These calculated values have been blurred a little, so none is exact

formula & space group & system & method & binding energy for neutral defects (> 0 is attractive) [eV] \\
\hline
4H-SiC & P63mc & Sc on Si's site next to Ti on Si's site & approximate HSE06 & 0.57 \\